Estimates, from a fitted model

# ML-estimated volume per atom [Å³ per atom]
Cl₂MnO₂Pb₂ is 20.6
AsLiO₆Sr₃ is 13.73
BeH₅PCO₃N is 9.16
Br₁₀MgO₆P₄ is 26.1
Br₂₄K₈Li₃ReY₃ is 31.6
As₃O₉Pr is 13.37
Al₃Si is 16.85
CsScTe3O8 is 17.67
Br₄Fe₅Tb₁₀ is 24.6
As₈Ba₆SbSi₄ is 30.1
H₂NiO₇V₂ is 10.55
K₃La₅Sn₁₈ is 30.7
Na₀.₉Cs₂.₁CoP₂ClO₆ is 17.90
H2C6N2ClF is 12.51
AgTeH5O11F is 11.77
Cs3Re3Te4I4 is 39.6
Cl₃I₄K₃Mn₂ is 33.8
CaLu2PtO5 is 12.58
Bi₆Eu₆Ge₃H₂O₂₆Sr is 14.14
HHoO₅Se is 11.97
BFSrZn is 15.99
In₂LaO₅ is 13.94
AgAs₃Rb₂S₆ is 26.7
O₆PbRu₂ (P-31m) is 13.37
Ni₄P₁₂Y is 14.78
Na₅O₄Tl (P4₂/nmc) is 14.96
Br₃ClF₁₀PbSi₃ is 20.4
LaInNi is 22.4
Ni15C12Cl10O34 (P-1) is 12.47
Br₂Mn₆Na₄NiO₂₀ is 12.64
AgH₂O₂P (Pnma) is 12.58
Al₂H₂Zn is 12.62